These calculated values have been blurred a little, so none is exact

α-Al2O3 (R-3c), beryllium at an aluminum site | approximate HSE06 | 0/-1 thermodynamic level (from VBM): 1.27 eV
wurtzite GaN (P63mc), 1NN complex of In on the Ga sublattice with the P_N substitutional defect | approximate HSE06 | binding energy (positive if they attract) (In_Ga(0) + P_N(+1) → In_Ga–P_N(+1)): -0.15 eV
4H-carborundum, Si antisite on the C site paired with vanadium at the Si position | approximate hybrid DFT (HSE06) | binding energy (positive if they attract) (Si_C(+1) + vanadium_Si(+1) + h⁺ → Si_C–vanadium_Si(+3)): 1.55 eV
wurtzite ZnO, La_i, q = +3 | approximate r2SCAN (remark: In r2SCAN a form with the displaced host atom further from the guest, or the host further rearranged, lies up to 0.5 eV below the lowest compact form) | hopping barrier for long-range diffusion (in all three dimensions): 1.65 eV
monoclinic HfO2, Cu interstitial in the first coordination shell of substitutional Al on the Hf site | approximate HSE06 | position of the +3/+2 level above the VBM: -0.1 eV
wurtzite AlN (P63mc), C_N-O_N pair | approximate HSE06 | ε(0/-2) referenced to the valence band edge: 6.14 eV
bixbyite In2O3 (Ia-3), Mo atom occupying an In site | approximate HSE06 | +3/+2 charge-state transition energy above the VBM: 1.16 eV
diamond cubic Si, bismuth substituting for silicon next to a nickel interstitial | approximate HSE06 | ε(+1/0) above the valence band maximum: 0.86 eV
rhombohedral LaAlO3, interstitial H atom with Si at a site normally held by Al as its nearest neighbour | approximate HSE06 (remark: Si_Al–H_i(+2) is lower with its parts further apart) | binding energy (attraction positive) for Si_Al(+1) + H_i(+1) → Si_Al–H_i(+2): -0.67 eV
β-Si3N4, complex of a C atom occupying a N site and a P_Si substitution | approximate HSE06 | transition level for +1/0 relative to the VBM: 1.06 eV
Hf0.5Zr0.5O2 in hafnia's polar orthorhombic form, with Hf and Zr in alternate (001) planes, single Ga atom replacing Hf with a single Mg atom replacing Hf as its nearest neighbour | approximate HSE06 (remark: some electrons of Ga_Hf–Mg_Hf(-5) may be the host's own; Ga_Hf–Mg_Hf(-5) may not be converged; the host may rearrange around Ga_Hf–Mg_Hf(-5)) | -3/-5 thermodynamic level (from VBM): 5.61 eV
hexagonal La2O3 (P-3m1), Ge_La substitution paired with yttrium at a lanthanum site | approximate HSE06 (remark: Ge_La–Y_La(-1) has rearranged away from the named sites; the host may rearrange around Ge_La–Y_La(-1)) | E(+1/-1) − E_VBM: 3.08 eV
InGaZnO4 (P2/m), nearest-neighbor pair of a Zn atom occupying a Ga site and Zn at a Ga site, an ordered alloy | approximate HSE06 | binding energy with the Fermi level at the conduction band's bottom: -0.55 eV
ZB GaAs, S replacing an As atom beside Mg replacing a Ga atom | approximate HSE06 | binding energy (positive if they attract) (between neutral defects): 2.26 eV
alpha-SnO, N on O's site next to interstitial H | approximate HSE06 | binding energy (positive if they attract) (between neutral defects): 1.72 eV
zinc-blende AlAs, interstitial Sb atom, q = -1 | approximate HSE06 (remark: In r2SCAN a form with the displaced host atom further from the guest, or the host further rearranged, lies up to 0.6 eV below the lowest compact form) | kinetic barrier to long-range diffusion (in all three dimensions): 0.37 eV
hexagonal BN, Be on B's site next to N on B's site | approximate HSE06 | +1/0 level below the conduction band minimum: 3.44 eV
β-Ga2O3, interstitial O next to interstitial O | approximate HSE06 | charge-conserving binding energy for O_i(-2) + O_i(0) → O_i–O_i(-2): 1.41 eV